All values below are estimates from a machine-learned model of what the named method would give, not calculations or measurements. Some random noise has been added.

For a system consisting of Ti substituting for Al adjacent to an As vacancy in B3 aluminum arsenide, the ML-HSE06 binding energy E<sub>b</sub> (positive = bound) for neutral defects is about 1.3 eV.
ML-HSE06 puts the binding energy Eb (energy cost of separating the pair) for neutral defects for a vanadium interstitial complexed with a tungsten interstitial in anatase TiO2 (I4_1/amd) at 0.1 eV.
Based on ML-HSE06, the binding energy of the complex (positive means attraction) for neutral pair from neutral constituents for Cl at the S position paired with Ge at the W position in 2H-tungsten disulfide (#194) is estimated at 2.0 eV.
For reference, the ML-HSE06 association energy (neutral pair from neutral constituents, positive = bound) for a pair made of a niobium substitutional on titanium and a chlorine interstitial defect in tetragonal SrTiO3 (I4/mcm, No. 140) is 3.5 eV.
For a Ru–Bi defect pair (Ru_i–Bi_O) in zircon-type ZrSiO4, the ML-HSE06 pairing energy (neutral defects, isolated defects minus complex) is 3.82 eV.
The entry for a nearest-neighbor Pt(Cd)–O(i) pair in CdTe records the ML-HSE06 E_bind (neutral defects, isolated defects minus complex) as about 1.5 eV.
Q: What is the ML-HSE06 binding energy of the complex for neutral pair from neutral constituents (energy cost of separating the pair) for a vacancy of As next to Y on Ga's site in zinc-blende GaAs (F-43m)? A: 1.99 eV.
Based on ML-HSE06, the binding energy (positive if they attract) (between neutral defects) for vanadium on Hf's site next to interstitial Co in HfO2 (Pca21) is estimated at about 2.6 eV.
For reference, the ML-HSE06 binding energy (positive if they attract) (between neutral defects) for the P_O–Scᵢ center in ceria (CeO₂) (Fm3̄m) is about 1.95 eV.
In the case of the Zr–Au complex (Zr_B–Auᵢ) in c-boron nitride, the binding energy (positive if they attract) (between neutral defects) from ML-HSE06 is about 3.9 eV.
The table lists the ML-HSE06 complex binding energy (isolated defects minus complex) for neutral pair from neutral constituents for Sb on O's site next to Zr on Sn's site in alpha-SnO (P4/nmm) as -0.2 eV.
